Crystal, Symmetry, System, Theory, Remark, Result
(0001)-oriented Ni2ScC2 surface, P-3m1, -, ML-r2SCAN+D4, -, vacuum work function 4.6 eV
Ca6Sr2O13, C2/m, "V_O^0, oxygen chemical potential at its upper limit", ML-r2SCAN+U, -, E_form 0.6 eV
"CaBr2(010) (Pnnm) on MoSe2(0001) (P6_3/mmc), fit 2", -, -, ML-r2SCAN+rVV10 with HSE06 band edges, -, valence band discontinuity ΔEv (positive if higher in CaBr2) -2.5 eV
amorphous Ti80Al20 oxide, -, -, ML-r2SCAN, a learned potential made the glass, dielectric constant κ (static) 25
IrNi6Sb, P-6m2, -, ML-r2SCAN, -, ΔHf 0.0 eV per atom
amorphous Hf42Al31Zr27 oxide, -, -, ML-r2SCAN+rVV10, a learned potential made the glass, elastic modulus (E) 148 GPa
(010)-oriented CuBi2NdO4Cl2 surface, Cccm, -, an ML model of the study of adsorption in HSE06 (starting from r2SCAN's structures), -, ΔE_ads(CO) at the HSE06 level -0.6 eV
C4H18CaCl2O8, C2/c, -, ML-r2SCAN and r2SCAN+rVV10, -, electronic contribution to the dielectric constant 2.4
amorphous Ta57Si40Al3 oxynitride with 8% N, -, -, ML-r2SCAN, a learned potential made the glass, predicted electronic band gap taking tail states into account 3.2 eV
(01-12)-oriented Ni3SrO4 surface, P-3m1, -, ML-r2SCAN, -, VBM depth below vacuum 3.4 eV
SnTe2S6, C2/m, -, ML-r2SCAN+rVV10, -, electron band mass 0.4 m0
Mn3OF6, P1, -, ML-r2SCAN+U, -, electron band mass 4 m0